However they are worded, all statements below give machine-learned estimates of the named method's results, not calculations or measurements. Some random noise has been added.

Note on an extra Hf atom between lattice sites in the interfacial region of Tl/Ge(110) (remark: an idealized interface): segregation energy with estimated r2SCAN is about -1.9 eV.
The estimated HSE06 number for the pair binding strength (energy by which the neutral pair lies below its separate neutral constituents) of a single Se atom replacing Te and Si on the Te sublattice in adjacent positions in the ZnTe (F-43m) lattice is 0.15 eV.
For the O interstitial immediately neighbouring a vacant O site in bixbyite In2O3 (remark: all defects neutral), we find the estimated HSE06 pairwise binding energy to be 4.7 eV.
The estimated HSE06 result for the pair stabilization energy (energy saved by combining two neutral defects into a neutral complex) of substitutional Cl on the O site next to an interstitial Li atom in rutile GeO2 is about -0.4 eV.
The estimated HSE06 value of the binding energy (drop in energy from two distant neutral defects to one neutral pair) for a single Mn interstitial and an extra vanadium atom between lattice sites in adjacent positions in the silicon lattice is about 1.3 eV.
Estimated HSE06 | a single Pt atom replacing Ce and one Mo atom in an interstitial position side by side in fluorite CeO2 | pairing energy (isolated neutral defects minus neutral pair, positive if bound) | 3.2 eV
In estimated HSE06, the full dissociation energy (cost of separating the cluster into a vacancy and individual dopants, all neutral) associated with a complex of one vacancy and one Al and three C on adjoining lattice sites in Si is 2.2 eV.
The estimated r2SCAN segregation energy per dopant atom for a single S atom replacing Si at the interface of ErSb on SiGe(110) (remark: an idealized interface) is about -3.18 eV.
Density functional theory with estimated HSE06 puts the pairing energy (isolated neutral defects minus neutral pair, positive if bound) for a complex of the Co-on-Si substitution and Sr occupying one Si site at nearest-neighbour separation in Si at about 1.8 eV.
Going by estimated r2SCAN, the interfacial segregation energy (energy at the preferred interface site, taking the semiconductor interior as zero) for one Li atom in an interstitial position at the Si(001) face beneath a layer of HfGe (FeB type) (remark: an idealized interface) should be -0.8 eV.
We report the estimated r2SCAN relaxed film-substrate work of separation for an interface holding O impurities at 8.0e14 cm⁻² between W(110) and CuAl2-type Ta2B(101) (remark: not checked against measurements) as 1.9 J/m2.
Using estimated HSE06, we find that the binding energy (neutral pair relative to its separate neutral parts, positive if bound) for the first-neighbour pair formed by a single Na atom replacing Si and one In atom in place of a host Ge atom in SiGe, ordered as zinc blende (the real alloy is random) is 1.2 eV.
Modelling the Pb(111)/Zr-ended Zr2SnC(0001) (211 MAX structure) boundary decorated with 1.0e15 Cl atoms per square centimetre (remark: this method has passed no lab check, and failed one on pairs that react) with estimated r2SCAN+rVV10, one finds that the relaxed film-substrate work of separation is 0.33 J/m2.
